Estimated by a model fitted to DFT

Sr3SnO(100) [Pm-3m] with a Ti3Se4(10-10) [P63/m] overlayer by ML-r2SCAN+rVV10 → separation work 1.34 J/m^2
ZnSe(110) [F-43m] with a NdB6(111) [Pm-3m] overlayer by ML-r2SCAN+rVV10 (remark: this method failed a lab check: work of separation) → separation work 0.59 J/m^2
TiAlN2(001) [P4/mmm] [rock salt (100)] with a W(100) [Im-3m] overlayer by ML-r2SCAN+rVV10 → separation work 3.8 J/m^2
CsBr(110) [Pm-3m] with an AgGaSe2(103) [I-42d] overlayer by ML-r2SCAN+rVV10 → separation work 0.27 J/m^2
α-cristobalite-type SiO2(101) with a Sc(0001) overlayer by ML-r2SCAN+rVV10 (remark: this method failed a lab check: a work of adhesion's change between two substrates) → ideal work of separation (W_sep) 1.57 J/m^2
Ag4SiO4(110) [P42/n] with an InBO3(10-11) [R-3c] overlayer by ML-r2SCAN+rVV10 → separation work 1.36 J/m^2
R-3m Ti5Al2C3(0001) on Cmce KO(111) by ML-r2SCAN+rVV10 (remark: this method failed a lab check: work of separation) → separation work 0.43 J/m^2
Al-terminated V2AlC(0001) with a Ga(010) overlayer by ML-r2SCAN+rVV10 (remark: this method has passed no lab check, and failed one on pairs that react) → ideal work of separation (W_sep) 2.07 J/m^2
MnO2(110) [P42/mnm] with a CuAlSe2(101) [I-42d] overlayer by ML-r2SCAN+rVV10 → separation work 1.46 J/m^2
W(100) [Pm-3n] with a ZrAl3(001) [I4/mmm] overlayer by ML-r2SCAN+rVV10 → separation work 4.35 J/m^2
YGe(001) [Cmcm] with a NbAu2(11-20) [P6/mmm] overlayer by ML-r2SCAN+rVV10 → separation work 2.6 J/m^2
BaCu2O2(001) [I41/amd] with a Fe3O4(100) [Fd-3m] overlayer by ML-r2SCAN+rVV10 (remark: this method failed a lab check: work of separation) → separation work 1.52 J/m^2
As2Te3(001) [C2/m] with a SrRuO3(010) [Pnma] overlayer by ML-r2SCAN+rVV10 (remark: this method failed a lab check: work of separation) → separation work 0.87 J/m^2
FePt(001) [P4/mmm] with a Ni3S2(10-11) [R32] overlayer by ML-r2SCAN+rVV10 → separation work 3.5 J/m^2
TmMg(100) [Pm-3m] with an YGe(001) [Cmcm] overlayer by ML-r2SCAN+rVV10 → separation work 2.07 J/m^2
Cu3Au(111) [Pm-3m] with a NiSi2(110) [Fm-3m] overlayer by ML-r2SCAN+rVV10 → separation work 2.58 J/m^2
AgBr(100) [Fm-3m] with a RbSmSe2(10-11) [R-3m] overlayer by ML-r2SCAN+rVV10 → separation work 0.49 J/m^2
Mg2Si(110) [Fm-3m] with a MgB2(10-11) [P6/mmm] overlayer by ML-r2SCAN+rVV10 (remark: this method failed a lab check: work of separation) → separation work 1.87 J/m^2
NiTiO3(0001) [R-3] with a ZnTe(110) [F-43m] overlayer by ML-r2SCAN+rVV10 → separation work 0.66 J/m^2
KN3(100) [I4/mcm] with a Pb(111) [Fm-3m] overlayer by ML-r2SCAN+rVV10 (remark: this method failed a lab check: work of separation) → separation work 0.26 J/m^2
Fm-3m Cu(111) on C2/m TiO(20-1) by ML-r2SCAN+rVV10 → separation work 2.41 J/m^2
Sb(0001) on HfGeO4(001) (scheelite structure) by ML-r2SCAN+rVV10 (remark: this method failed a lab check: a work of adhesion's change between two substrates) → ideal work of separation (W_sep) 0.29 J/m^2
CoSi(001) with a Ba(110) overlayer by ML-r2SCAN+rVV10 (remark: this method has passed no lab check, and failed one on pairs that react) → ideal work of separation (W_sep) 2.18 J/m^2
CsPbBr3(010) [Pnma] with a Ta2C(0001) [P-3m1] overlayer by ML-r2SCAN+rVV10 (remark: this method failed a lab check: work of separation) → separation work 1.59 J/m^2
YNi2(111) [Fd-3m] with a ZrNi3(10-10) [P63/mmc] overlayer by ML-r2SCAN+rVV10 → separation work 3.86 J/m^2
YN(100) [Fm-3m] with a LiNbO2(0001) [P63/mmc] overlayer by ML-r2SCAN+rVV10 → separation work 0.88 J/m^2
TiN(100) [Fm-3m] with a Nb2C(100) [Pnma] overlayer by ML-r2SCAN+rVV10 → separation work 2.91 J/m^2
SrS2(112) [I4/mcm] with an Ag3PO4(110) [P-43n] overlayer by ML-r2SCAN+rVV10 → separation work 1.34 J/m^2
Nb2C(100) [Pnma] with a Ni3Se2(10-11) [R32] overlayer by ML-r2SCAN+rVV10 → separation work 2.72 J/m^2
Li(110) [Im-3m] with a Nb5Si3(100) [I4/mcm] overlayer by ML-r2SCAN+rVV10 → separation work 2.14 J/m^2
Li2CO3(001) with a CuPd(110) overlayer by ML-r2SCAN+rVV10 (remark: this method failed a lab check: a work of adhesion's change between two substrates) → ideal work of separation (W_sep) 0.51 J/m^2
P21/m TaSe3(001) on Fm-3m LaSb(100) by ML-r2SCAN+rVV10 → separation work 0.72 J/m^2